Surrogate-model predictions.

Formula  Symmetry  Theory  Conduction spin splitting [meV]
Na3BN2  P21/c  ML-r2SCAN + SOC  0
H22PbC19N8O12  P-1  ML-r2SCAN + SOC  0
CaBAsO5  C2/c  ML-r2SCAN + SOC  0
Cs2ZnTe4  Pnma  ML-r2SCAN + SOC  0
CaMg2TeO6  R3  ML-r2SCAN + SOC  0
RbNaMnF6  P312  ML-r2SCAN + SOC  1
C11H12FClN4O3  P1  ML-r2SCAN + SOC  0
AgPTe2S  P-1  ML-r2SCAN + SOC  0
CdSc2Se4  I-42m  ML-r2SCAN + SOC  0
Y3Si3N5O3  P-1  ML-r2SCAN + SOC  0
BiZnIO6  P312  ML-r2SCAN + SOC  86
CdGe3Br8  R-3m  ML-r2SCAN + SOC  0
LiMgB13C  Ima2  ML-r2SCAN + SOC  0
SrGeF6 (strontium hexafluorogermanate)  Fm-3m  ML-r2SCAN + SOC  0
K5PaO5  C2/c  ML-r2SCAN + SOC  0
AgMgSbS3  P21/m  ML-r2SCAN + SOC  0
SrZn15S17  P42/n  ML-r2SCAN + SOC  0
RbSrF3 (rubidium strontium fluoride)  Cmc21  ML-r2SCAN + SOC  0
KRb2Ba3ScF14  Amm2  ML-r2SCAN + SOC  0
RhSiSe  P213  ML-r2SCAN + SOC  10
Mn2H2Br6  P21/c  ML-r2SCAN + SOC  0
Sc2CrC39O15F18  C2  ML-r2SCAN + SOC  0
ordered K0.5Na0.5Br  P-1  ML-r2SCAN + SOC  0
C10H8F3CuN4O  P-1  ML-r2SCAN + SOC  0